Source of all values: a machine-learned model estimating the named method's output, not calculations or measurements. Some random noise has been added.

The ML-predicted HSE06 value of the complex binding energy (positive = bound) for neutral pair from neutral constituents for the complex formed by fluorine at the oxygen position and an interstitial iron atom in sinoite (disilicon dinitride oxide) is 1.51 eV.
For a tellurium–tellurium defect pair (Te(O)–Te(O)) in rutile GeO2 (P4_2/mnm), the binding energy (positive if they attract) (between neutral defects) at the ML-predicted HSE06 level of theory is 0.74 eV.
The binding energy (positive if they attract) (between neutral defects) obtained with ML-predicted HSE06 for Te on O's site next to interstitial Fe in MgO (Fm-3m) is about 1.6 eV.
The ML-predicted HSE06 number for the binding energy of the complex for neutral defects (energy released on pairing) of a Cd-for-In substitution next to a missing O atom (CdIn–VO) in indium gallium zinc oxide (P2/m, chemically ordered alloy) is 2.65 eV.
If ML-predicted HSE06 is used for As on C's site next to H on C's site in 3C-SiC (F-43m), the resulting complex binding energy (energy released on pairing) for neutral defects is 2.8 eV.
We report the ML-predicted HSE06 pair binding energy (positive means attraction) for neutral pair from neutral constituents for a Ni substitutional on Ti paired with W at an interstitial site in anatase TiO2 as 4.6 eV.
ML-predicted HSE06 predicts the pair binding energy for neutral pair from neutral constituents (energy released on pairing) for interstitial Na next to interstitial Ti in ZrSiO4 (I41/amd) to be 0.28 eV.
Based on ML-predicted HSE06, the binding energy (positive if they attract) (between neutral defects) for a complex of an interstitial fluorine atom and nitrogen replacing oxygen in tetragonal SnO is estimated at 1.3 eV.
